ML-r2SCAN meta-GGA predicts that Ba$_4$As$_2$O$_9$ in P2$_1$/c, #14 has a hole DOS effective mass of 12.6 m_0. ML-r²SCAN+U gives NaMgCrF6 in P-31c a hole DOS effective mass of 25.2 m_0. ML-r²SCAN+rVV10 predicts that PtOs$_7$Rb$_2$Cs$_{14}$Cl$_{48}$ in P$\bar{1}$, #2 has a hole DOS effective mass of 8.2 m_0. ML-r2SCAN meta-GGA gives ZrPb$_3$Ag$_2$S$_6$ in C2/m, #12 a hole DOS effective mass of 0.52 m_0. ML-r²SCAN+U predicts that CoMn$_6$O$_8$ in Fm$\bar{3}$m, #225 has a hole DOS effective mass of 4.4 m_0. ML-r²SCAN+rVV10 predicts that C$_{10}$H$_7$Cu$_3$I$_2$N$_2$S in C2/m, #12 has a hole DOS effective mass of 5.5 m_0. ML-r²SCAN+U predicts that Ca2FeMoS6 in P21/c has a hole DOS effective mass of 2.88 m_0. ML-r²SCAN+U gives inverse weberite MnVF$_5$·2H$_2$O a hole DOS effective mass of 14.3 m_0. ML-r²SCAN+rVV10 predicts that PdHgBr$_6$ in P$\bar{3}$1c, #163 has a hole DOS effective mass of 6.9 m_0. ML-r²SCAN+rVV10 gives H29C27SN11 in C2 a hole DOS effective mass of 10.3 m_0. ML-r²SCAN+rVV10 predicts that C$_{12}$H$_8$O$_{10}$V$_2$W$_2$ in P$\bar{1}$, #2 has a hole DOS effective mass of 13.6 m_0. ML-r²SCAN+U predicts that SbPuCl$_6$ in R$\bar{3}$, #148 has a hole DOS effective mass of 21.2 m_0.